Provenance: each value below was estimated by a machine-learned model emulating the named method, and none was calculated or measured. Some random noise has been added.

With exchange and correlation described by ML-predicted hybrid DFT (HSE06), the binding energy for neutral pair from neutral constituents (isolated defects minus complex) for Co on Si's site next to interstitial Ta in Si2N2O (Cmc21) is 6.8 eV.
For the pairing energy for neutral pair from neutral constituents (positive if bound) for the P-Zr pair (P_Ge–Zr_i) in diamond-cubic Ge (Fd-3m, No. 227), the ML-predicted hybrid DFT (HSE06) value is 0.68 eV.
Note on an overlayer of Sn(100) on V-terminated V$_2$AlC(0001) (211 MAX structure) with Cr at a coverage of 1/2 ML at the buried interface (remark: not checked against measurements): interfacial work of separation with ML-predicted DFT (r2SCAN) is 3.3 J/m^2.
We consider the Co(0001)/CeO$_2$(111) (fluorite structure) junction incorporating Cr at 11.8 atoms per nm² (remark: not checked against measurements), for which the ML-predicted DFT (r2SCAN) work of separation after relaxation is 2.79 J/m^2.
According to ML-predicted r2SCAN+rVV10, the separation energy per unit area (after relaxation, impurity kept on the side that minimizes the energy) for TiO$_2$(110) (rutile structure) covered first with O at 2/3 monolayer coverage and then with Ag(111) (remark: this method failed a lab check: a work of adhesion's change between two substrates) equals 0.81 J/m^2.
In the ML-predicted hybrid DFT (HSE06) description of a defect pair of Mg replacing B and a Pd interstitial defect in h-boron nitride (P63/mmc, no. 194), the pair binding energy (> 0 is attractive) for neutral defects is 5.0 eV.
Using ML-predicted DFT (r2SCAN), we find that the relaxed separation energy per unit area for NiAl(110) on VSi$_2$(11$\bar{2}$1) (C40 structure) with C at an areal density of 9.5 nm^-2 between them (remark: not checked against measurements) is 1.9 J/m^2.
In the ML-predicted r2SCAN+rVV10 description of a layer of Co(0001) on a substrate of HfO$_2$(111) (baddeleyite structure) with 12.3 atoms of N per square nanometre sandwiched between them (remark: this method failed a lab check: a work of adhesion's change between two substrates), the work of separation is 0.26 J/m^2.
According to ML-predicted hybrid DFT (HSE06), the E_bind (neutral defects, > 0 is attractive) for a Ru-for-Ge substitution adjacent to an As-for-Ge substitution in zinc-blende SiGe (ordered mixed crystal) equals 0.7 eV.
Within ML-predicted DFT (r2SCAN), the relaxed work of separation for Pb(001) bonded to Mo$_2$C(101) (ζ-Fe2N structure) with 9.4 atoms of B per square nanometre in between (remark: not checked against measurements) comes to 0.7 J/m^2.
Turning to Pd on Y's site next to interstitial Ru in cubic Y2O3 (Ia-3), the ML-predicted hybrid DFT (HSE06) binding energy E_b (positive if bound) for neutral pair from neutral constituents amounts to about 3.1 eV.
In the ML-predicted DFT (r2SCAN) description of one Zn atom in an interstitial position at the interface that SiGe(110) forms with Pt$_3$Si (cementite type) (remark: an idealized interface), the segregation energy (minimum dopant energy over interface sites minus its energy within the semiconductor) is about -3.6 eV.
Question: For the Al–H complex (Al_Ca–H_i) in cubic CaF2, what is the pairing energy (energy cost of separating the pair) for neutral pair from neutral constituents in ML-predicted hybrid DFT (HSE06)? Answer: 1.3 eV.
System: the Co(0001)/In$_2$O$_3$(11$\bar{2}$0) (corundum structure) interface with O impurities at 1.4e15 cm⁻² (remark: this method failed a lab check: a work of adhesion's change between two substrates); functional: ML-predicted r2SCAN+rVV10; work of separation (relaxed, with the impurity staying on whichever surface gives the lower energy): about 0.6 J/m^2.
Question: For C at an interstitial site placed at the a-ErLaO$_3$-on-Si(100) interface (remark: an idealized interface; a learned potential made the glass), what is the bulk-to-interface segregation energy in ML-predicted DFT (r2SCAN)? Answer: -3.07 eV.
